# Estimates from a network trained on simulations for known or invented materials

Calculations on hexagonal AlB$_{3}$O$_{6}$ (aluminum metaborate) (P6$_{3}$mc) with ML-r2SCAN+rVV10 yield a density of 2.64 g/cc.

With ML-r2SCAN, we obtain for Al8Cu4Nd (I4/mmm) a density of 5.16 g/cc.

Calculations on K6Na3InAs4 (P63/mmc) with ML-r2SCAN+rVV10 yield a density of 2.80 g/cc.

Calculations on Hf2BiN2 (Fddd) with ML-r2SCAN yield a density of 11.0 g/cc.

Calculations on orthorhombic AgTa$_{3}$O$_{6}$ (Immm) with ML-r2SCANh yield a density of 10.1 g/cc.

With ML-r2SCAN, we obtain for rhombohedral LaMg$_{2}$Zn$_{2}$Al$_{2}$ (R-3m) a density of 4.25 g/cc.

Calculations on hexagonal Hf$_{8}$Zr$_{3}$Re$_{5}$Al$_{12}$ (P6mm) with ML-r2SCAN yield a density of 10.1 g/cc.

With ML-r2SCAN, we obtain for Er4MgN4 (P2/m) a density of 9.4 g/cc.

With ML-r2SCAN, we obtain for LaCu2Sb2 (P-3m1) a density of 7.18 g/cc.

With ML-r2SCAN, we obtain for rhombohedral Rh$_{12}$PtCu$_{6}$ (R-3) a density of 11.9 g/cc.

Calculations on MnCrH6C5O (P21/c) with ML-r2SCAN+rVV10 yield a density of 2.19 g/cc.

With ML-r2SCAN, we obtain for monoclinic PdGe$_{2}$Ti$_{21}$O$_{48}$ (C2) a density of 4.44 g/cc.

Calculations on MnSiSe3 (P21/c) with ML-r2SCAN+rVV10 yield a density of 4.32 g/cc.

Calculations on rhombohedral Ta$_{3}$MnI$_{12}$ (R-3) with ML-r2SCAN+rVV10 yield a density of 6.25 g/cc.

With ML-r2SCAN+rVV10, we obtain for K2PbPdF6 (Fm-3m) a density of 4.72 g/cc.

With ML-r2SCAN, we obtain for tetragonal Mn$_{6}$Ni$_{3}$O$_{8}$F$_{2}$ (I-42d) a density of 5.34 g/cc.